Q: What does ML-r²SCAN give for a dilute Ru solute in Ge in I41/amd?
A: The heat of solution from its element is 0.39 eV.